Estimated by a model fitted to DFT

monoclinic HfO2 (P21/c), Y on Hf's site next to a vacancy of Hf
functional: ML-estimated HSE
remark: shallow levels aren't counted
transition level above valence band (-3/-5): 2.42 eV